Machine-learning estimates, not calculations

With ML-predicted DFT-HSE06, we obtain for Mn on C's site next to N on C's site in 4H-SiC (space group P63mc) (remark: shallow levels aren't counted) a trap level E_t − E_v (2+/3+) of 0.11 eV. With estimated DFT-HSE06, we obtain for a nearest-neighbor Mn_{Si}–Siᵢ pair in beta-Si₃N₄ (space group P6₃/m) (remark: shallow levels aren't counted) a trap level E_t − E_v (3-/2-) of 5.45 eV. With estimated DFT-HSE06, we obtain for a nearest-neighbor P_{O}–Crᵢ pair in o-HfO₂ (space group Pca2₁) (remark: shallow levels aren't counted) a trap level E_t − E_v (7+/8+) of 1.25 eV. Calculations on C on Si's site next to Sb on Si's site in Si2N2O (space group Cmc21) with surrogate DFT-HSE06 (remark: shallow levels aren't counted) yield a trap level E_t − E_v (-/+) of 3.69 eV. Calculations on C on O's site next to Si on La's site in hexagonal La2O3 (space group P-3m1) with ML-predicted DFT-HSE06 (remark: shallow levels aren't counted) yield a trap level E_t − E_v (0/+) of 3.22 eV. Calculations on a nearest-neighbor Ca_{Ga}–O_{Sb} pair in GaSb with ML-predicted DFT-HSE06 (remark: shallow levels aren't counted) yield a trap level E_t − E_v (2-/-) of 0.65 eV. Calculations on a nearest-neighbor Na_{Mo}–Fᵢ pair in 2H-MoS₂ (space group P6₃/mmc) with estimated DFT-HSE06 (remark: shallow levels aren't counted) yield a trap level E_t − E_v (2-/-) of 0.35 eV. With ML-predicted DFT-HSE06, we obtain for a nearest-neighbor Co_{C}–P_{C} pair in cubic diamond (C) (remark: shallow levels aren't counted) a trap level E_t − E_v (-/0) of 4.99 eV. Calculations on a nearest-neighbor Beᵢ–Oᵢ pair in GaN with estimated DFT-HSE06 (remark: shallow levels aren't counted) yield a trap level E_t − E_v (0/2+) of 1.61 eV. Calculations on Si on O's site next to Zr on In's site in bixbyite In2O3 (space group Ia-3) with ML-estimated DFT-HSE06 (remark: shallow levels aren't counted) yield a trap level E_t − E_v (3+/5+) of 1.56 eV. Calculations on Y incorporated on the Ti sublattice next to the vanadium interstitial in rutile (TiO₂) with ML-DFT-HSE06 (remark: shallow levels aren't counted) yield a trap level E_t − E_v (0/+) of 2.7 eV. Calculations on Mg on B's site next to Zn on B's site in zinc-blende BN with ML-DFT-HSE06 (remark: shallow levels aren't counted) yield a trap level E_t − E_v (-/0) of 0.99 eV. Calculations on N on O's site next to interstitial O in beta-Ga2O3 (space group C2/m) with ML-predicted DFT-HSE06 (remark: shallow levels aren't counted) yield a trap level E_t − E_v (0/+) of 2.22 eV. Calculations on a nearest-neighbor C_{O}–P_{Al} pair in α-Al₂O₃ (space group R-3c) with ML-predicted DFT-HSE06 (remark: shallow levels aren't counted) yield a trap level E_t − E_v (2-/0) of 5.87 eV. With ML-predicted DFT-HSE06, we obtain for a nearest-neighbor Al_{Zr}–Mnᵢ pair in HfZrO₄ (space group Pc) (compositionally ordered alloy) (remark: shallow levels aren't counted) a trap level E_t − E_v (2-/-) of 4.86 eV. With surrogate DFT-HSE06, we obtain for Sc on Ga's site next to interstitial Co in zinc-blende GaP (space group F-43m) (remark: shallow levels aren't counted) a trap level E_t − E_v (-/0) of 2.2 eV.